Estimates, from a fitted model

Columns: ML-estimated formation enthalpy [eV per atom]; ML-estimated volume per atom [Å³]; ML-estimated coefficient of thermal expansion [ppm/K]; ML-estimated elastic modulus E [GPa]; ML-estimated total thermal conductivity [W/(m K)]
MgSeO4, -1.7 12.03 12 111 5.2
FeBi, 0.14 20.6 17 87 7.4
Ga1 H4 Li1 (P2₁/c, monoclinic), -0.14 11.95 32 18.4 3.2
Ba1 Bi1, -1.0 42.2 17 41.1 3.8
HfAl₀.₁₇Bi₂.₈₃, -0.26 27.9 15 59 6.7
Cu4 Sc3, -0.26 16.39 15 101 24
O1 Rh4, -0.18 12.87 9 222 23
MnMg2O4, -2.6 10.30 9 202 6.3
Co2 Ge1 Zr1, -0.60 13.71 11 207 18
Ag3As, 0.03 17.70 22 65 21
F4 I1 Na1, -1.9 15.85 36 27.8 0.9
Ir1 Mg2 (Pnma, orthorhombic), -0.35 17.18 13 117 49
H4 I2 Mg1 O2, -1.2 17.56 27 22.0 1.4
Cl17 Cs7 Mn1 Ti2, -2.1 31.6 30 18.9 0.50
CuNiS2, -0.40 16.15 10 74 7.4
V5O8, -2.6 10.00 15 216 5.5
Ag1 Ca2 O8 Ta2, -2.9 12.92 9 148 1.8
LaAu0.2808Ag0.6552Sb2, -0.8 26.4 15 88 16
K2 S3 Tl4, -0.67 29.7 25 22.2 0.73
F1 Si2, -1.1 17.31 12 77 11
Cu1 I2, -0.23 32.1 23 22.9 1.5
Nb2 Nd1, 0.02 22.3 8 57 11
As1 Cu3 O3, -0.9 13.15 13 43.1 1.1
Rb0.98K0.02H, -0.27 27.5 31 19.1 2.3
Cs2 Ga2 O7 Sb2, -1.9 20.0 16 44.2 1.4
Ni1 O4 Sm2, -3.0 12.60 12 184 3.0
Pt7 Ru3, 0.02 14.59 7.8 326 72
LiBrO2, -0.8 14.90 34 34.0 2.1
CoTe2O5, -1.2 14.72 14 57 2.0
Br1 Mn1, -0.8 24.3 26 31.3 2.4
Au1 Cu3 S2 (I4₁32, cubic), -0.21 16.41 12 56 0.71
Rb2SnF6, -3.0 16.94 29 31.1 2.3